Approximate values from a learned model for materials that may not exist (not calculations).

Formula, Space group, Method, Energy separation to the next conduction band of the same spin [eV]
TlCr4VS8, Cm, ML-r2SCAN, 0.2
Na3Fe3TiO8, P2/m, ML-r2SCAN+U, 0.1
Ba2V2Fe2Cu2O9, P-1, ML-r2SCAN+U, 0.1
monoclinic FeRbB4O6F3, P2_1/c, ML-r2SCAN+U, 0.0
monoclinic UCaBaO5, C2/c, ML-r2SCAN, 0.0
monoclinic Mo3O2F4, Pm, ML-r2SCAN+U, 0.2
Li4MnSeO6, C2, ML-r2SCAN+U, 1.5
tetragonal Al2Gd2SnO7, I4/mmm, ML-r2SCAN, 0.3
Sr6FeAs5, P63/mcm, ML-r2SCAN, 0.0
Sr7DyMn14O57F, C2/m, ML-r2SCAN, 0.0
trigonal Co2MgO6, P-31m, ML-r2SCAN, 0.0
orthorhombic PuCuTlSe3, Cmcm, ML-r2SCAN+rVV10, 0.0
CoNa3As2(PO4)6, P1, ML-r2SCAN+U, 0.3
cubic VRbK2Cl6, Fm-3m, ML-r2SCAN+U+rVV10, 1.4
tetragonal Zn4Gd8Ca5O21, I4/m, ML-r2SCAN, 0.2
monoclinic HfCr2NiO6, C2, ML-r2SCAN+U, 0.1
orthorhombic RuCs2Te4, Pnma, ML-r2SCAN, 0.0
monoclinic Pu2O5, C2/c, ML-r2SCAN+U, 0.1
orthorhombic ZrYCuS4, Imma, ML-r2SCAN, 0.3
monoclinic Sc2CeK3S6, C2/m, ML-r2SCAN+rVV10, 0.1
triclinic MnLiAs2O7, P1, ML-r2SCAN+U, 1.8
monoclinic PuNp2Y3O9, C2/m, ML-r2SCAN, 0.0
KVSnSe4, Pm, ML-r2SCAN+rVV10, 0.1
trigonal PaInMnO6, P312, ML-r2SCAN+U, 0.0
triclinic PuTePb3IO9, P-1, ML-r2SCAN, 0.1
rhombohedral RbNiTlCl4, R-3, ML-r2SCAN+U+rVV10, 0.0
Cu2InPS4, I-4, ML-r2SCAN, 0.2
NaCa8Zn7Co8F48, P31m, ML-r2SCAN+U, 0.1
MnP2O7, P-1, ML-r2SCAN+U, 0.0
monoclinic Co6Mn3CaLiO16, C2/m, ML-r2SCAN+U, 0.0
Na2LiNpCl6, R3, ML-r2SCAN+rVV10, 0.0
Rb2PdVBr6, C2/m, ML-r2SCAN+U+rVV10, 0.7